# Values estimated by a neural network (not simulated directly)

## interface of Hg$_{0.3125}$Mg$_{0.6875}$S$_{0.75}$Se$_{0.1875}$Te$_{0.0625}$ with In$_{0.6875}$Al$_{0.25}$Ga$_{0.0625}$As on In$_{0.75}$Al$_{0.25}$As(001)
ML-HSE06 + SOC results
remark: this method failed a lab check
electron barrier from the first layer into the second: -0.1 eV

## Y$_{2}$Hf$_{2}$Cu$_{2}$Te$_{11}$ (P$\bar{1}$)
ML-r2SCAN+rVV10 results
mean electron mass: 0.5 electron masses

## amorphous silicon aluminum oxynitride (Si$_{0.62}$Al$_{0.38}$O$_{0.962}$N$_{0.565}$)
ML-DFT-r2SCAN results
remark: a learned potential made the glass
predicted gap with tail states: 3.6 eV

## interface of LaYO$_{3}$ with Pb$_{0.5}$Ba$_{0.5}$TiO$_{3}$ on KTaO$_{3}$(001)
an ML model of a dielectric-dependent hybrid + SOC results
remark: this method failed a lab check
hole barrier from the first layer into the second: -0.9 eV

## Ni$_{3}$Si(100)/BiCuS$_{2}$(001) interface
ML-r2SCAN+rVV10 results
remark: this method failed a lab check
work of separation: 2.5 J/m²

## PtSn$_{4}$ on Si(111), with interfacial Te
ML-DFT-r2SCAN results
interface energy: 0.6 J/m²

## amorphous Zr51K42Y7 oxynitride with 47% N
ML-DFT-r2SCAN results
remark: a learned potential made the glass
static dielectric constant: 18

## amorphous Ge29In5Te66
ML-r2SCAN+rVV10 results
remark: a learned potential made the glass
Young's modulus: 23 GPa

## TlCuZn10S12 (P3)
ML-r2SCAN and r2SCAN+rVV10 results
electronic permittivity: 6.4

## Ag(111) on LaPO$_{4}$(010)
ML-r2SCAN+rVV10 with HSE06 band edges results
electron barrier: 3.6 eV

## B2CO (Pmc21), (110) surface
ML-DFT-r2SCAN results
ionization potential: 5.5 eV

## YAgSe$_{2}$ (P$\bar{4}$2$_{1}$m)
ML-DFT-r2SCAN results
mean lattice thermal conductivity with one isotope of each element at 300 K by the Boltzmann equation in r2SCAN: 1.4 W/(m K)

## SiC (P63mc), Al on Si's site, in the growth that favours it most
ML-r2SCAN with HSE06 band edges results
remark: further charges may be stable
formation energy with Fermi level in mid gap: 0.7 eV

## KSr$_{2}$AcS$_{4}$ (P2/m), neutral potassium vacancy (V$_{\mathrm{K}}$), under potassium-rich conditions
ML-r2SCAN+rVV10 results
defect formation energy: 4.4 eV

## MoCr$_{2}$Pt$_{9}$ (Pmm2)
ML-DFT-r2SCAN results
shear modulus: 94 GPa

## HgSnCl$_{4}$ (R$\bar{3}$m)
ML-HSE06+D3 results
energy of formation: -0.9 eV per atom